Within ML-HSE06+D3, CuScO2 in I-42d (remark: without LO-TO splitting) is found to have a maximum zone-center phonon frequency (no LO-TO splitting) of 676 1/cm.
Within ML-r2SCAN, TlYO3 in Ibca, No. 73 (remark: without LO-TO splitting) is found to have a maximum zone-center phonon frequency (no LO-TO splitting) of 574 1/cm.
ZnGa7Ni2ClO13 in C222 was studied in ML-r2SCAN+U (remark: without LO-TO splitting), where its maximum zone-center phonon frequency (no LO-TO splitting) equals 728 1/cm.
Within ML-HSE06, Hg3W2O9 in P21/m (remark: without LO-TO splitting) is found to have a maximum zone-center phonon frequency (no LO-TO splitting) of 1003 1/cm.
AuCu3-type HoGa3 was studied in ML-r2SCAN (remark: without LO-TO splitting), where its maximum zone-center phonon frequency (no LO-TO splitting) equals 180 1/cm.
Within ML-r2SCAN, CaLa3Al18Bi6Pd4 in I-4m2, No. 119 (remark: without LO-TO splitting) is found to have a maximum zone-center phonon frequency (no LO-TO splitting) of 369 1/cm.
RbBaCaMg5P5 in P21 was studied in ML-r2SCAN+rVV10 (remark: without LO-TO splitting), where its maximum zone-center phonon frequency (no LO-TO splitting) equals 371 1/cm.
Eu2O2(SO4) in C2/c, No. 15 was studied in ML-r2SCAN (remark: without LO-TO splitting), where its maximum zone-center phonon frequency (no LO-TO splitting) equals 1191 1/cm.
Ba2LuHfHO5 in P4/mmm, No. 123 was studied in ML-r2SCAN (remark: without LO-TO splitting), where its maximum zone-center phonon frequency (no LO-TO splitting) equals 1146 1/cm.
CoTiTaO6 in P-31c, No. 163 was studied in ML-r2SCAN+U (remark: without LO-TO splitting), where its maximum zone-center phonon frequency (no LO-TO splitting) equals 800 1/cm.
Mn2NiSe6 in C2/m, No. 12 was studied in ML-r2SCAN+rVV10 (remark: without LO-TO splitting), where its maximum zone-center phonon frequency (no LO-TO splitting) equals 291 1/cm.
Rb2TcAu2I5Br7 in I4mm, No. 107 was studied in ML-r2SCAN+rVV10 (remark: without LO-TO splitting), where its maximum zone-center phonon frequency (no LO-TO splitting) equals 257 1/cm.
Within ML-r2SCAN, BaMnGa4S8 in C2 (remark: without LO-TO splitting) is found to have a maximum zone-center phonon frequency (no LO-TO splitting) of 395 1/cm.
Within ML-r2SCAN, Sm2Y2Zr4S7O7 in C2/m, No. 12 (remark: without LO-TO splitting) is found to have a maximum zone-center phonon frequency (no LO-TO splitting) of 648 1/cm.
Ga2BNb3O12 in P63/m was studied in ML-r2SCAN+U (remark: without LO-TO splitting), where its maximum zone-center phonon frequency (no LO-TO splitting) equals 1224 1/cm.
AgCdInS3 in Cm was studied in ML-r2SCAN+rVV10 (remark: without LO-TO splitting), where its maximum zone-center phonon frequency (no LO-TO splitting) equals 336 1/cm.